Calculated results with some random noise added

{"compound": "monoclinic HfO2", "space_group": "P21/c", "system": "F on O's site next to a vacancy of O", "method": "approximate HSE06", "neutral-state association energy [eV]": -0.16}